# ML estimates for possibly hypothetical materials (not first-principles results)

KTiS2 (space group R3m), neutral K vacancy, K-rich by ML-r²SCAN -> E$_{f}$ 1.26 eV
amorphous Al35La34Ti31 oxide by ML-r2SCAN+rVV10 (remark: a learned potential made the glass) -> E$_{form}$ -3.49 eV per atom
monoclinic ordered In$_{0.5}$Ga$_{1.5}$CCl$_{2}$ (space group C2) by ML-r2SCAN+rVV10 -> hole eff. mass 1.64 m_e
non-crystalline Hf–As–Te–S (32 at.% Hf, 9 at.% As, 54 at.% Te and 5 at.% S) by ML-r2SCAN+rVV10 (remark: a learned potential made the glass) -> gravimetric density 7.58 g/cm³
hexagonal YCuSn intermetallic (space group P6$_{3}$mc), (10-10) slab by ML-r²SCAN -> surface energy γ 1.53 J/m2
Cu3AuF8 (space group P-1) by ML-r²SCAN -> effective mass of electrons 10.5 m_e
NiAs2 on H-terminated diamond(110) by ML-r2SCAN with HSE06 band edges (remark: this method failed a lab check) -> Schottky barrier to the conduction band 4.91 eV
non-crystalline Ga–Ge–Se (49 at.% Ga, 28 at.% Ge and 23 at.% Se) by ML-r2SCAN+rVV10 (remark: a learned potential made the glass) -> E$_{form}$ -0.13 eV per atom
Tl(0001) on TaB(111) (CrB structure) by ML-r2SCAN+rVV10 (remark: this method failed a lab check) -> work of separation W$_{sep}$ 1.68 J/m2
HfRu/AlGaN$_{2}$ (0001) metal-semiconductor junction by ML-r²SCAN -> γ$_{int}$ 1.73 J/m2
non-crystalline Si-Al-O-N (cation ratio Si:Al = 85:15, N/(N+O) = 0.6) by ML-r2SCAN+rVV10 (remark: a learned potential made the glass) -> E$_{form}$ -1.77 eV per atom
Ca5CdO6 (space group C2/m) by ML-r²SCAN -> B$_{0}$ 122 GPa
hexagonal hafnium zirconium manganese antimonide Hf$_{3}$Zr$_{3}$MnSb$_{2}$ (space group P-62m) by ML-r²SCAN -> estimated band gap E$_{g}$ 0.00 eV
monoclinic BiGeMo$_{2}$O$_{8}$ (space group C2/c) by ML-r²SCAN -> formation energy from the elements -1.85 eV per atom
amorphous Ge29Te6Se58S7 by ML-r2SCAN+rVV10 (remark: a learned potential made the glass) -> E$_{form}$ -0.17 eV per atom
amorphous Hf53Si29Lu10Al8 oxide by ML-r2SCAN with HSE06's shift (remark: a learned potential made the glass; this method failed a lab check) -> estimated E$_{g}$ (Tauc) 5.81 eV
trigonal strontium bismuth telluride SrBi$_{4}$Te$_{7}$ (space group P-3m1), Ti replacing Sr (TiSr) by ML-r2SCAN+rVV10 with HSE06 band edges (remark: further charges may be stable) -> (+/0) level relative to the valence band maximum 0.58 eV
GaP0.375Sb0.625/Al0.625Ga0.375As0.5625Sb0.4375 on GaAs(001) by ML-HSE06 with spin–orbit coupling (remark: this method failed a lab check) -> ΔE$_{c}$ (Al$_{0.625}$Ga$_{0.375}$As$_{0.5625}$Sb$_{0.4375}$ relative to GaP$_{0.375}$Sb$_{0.625}$) -0.07 eV
monoclinic Ca$_{4}$Pd$_{2}$In$_{5}$ intermetallic (space group P2/m) by ML-r²SCAN -> bare plasma frequency ω$_{pl}$ 4.58 eV
tetragonal Al$_{2}$Ca$_{3}$Ge$_{3}$O$_{12}$ (space group I4$_{1}$/acd) by ML-r²SCAN -> high-frequency relative permittivity 3.32
monoclinic bismuth scandium sulfide Bi$_{3}$ScS$_{6}$ (space group P2$_{1}$/m), Bi vacancy defect (VBi) by ML-DD-RSH-CAM (remark: further charges may be stable) -> (0/-) level relative to the valence band maximum 0.39 eV
K8PbAuBr2Cl4 (space group P-1) by ML-r2SCAN+rVV10 -> formation energy from the elements -1.60 eV per atom
melilite-type Ba$_{2}$Ge$_{2}$O$_{7}$Zn, Cu replacing Ge (CuGe), in the growth that favours it most by ML-r2SCAN with HSE06 band edges (remark: further charges may be stable) -> defect formation energy with E$_{F}$ halfway between the VBM and CBM 1.71 eV
amorphous Se72Mg28 oxynitride with 27% N by ML-r²SCAN (remark: a learned potential made the glass) -> estimated bandgap energy with band tails included 2.46 eV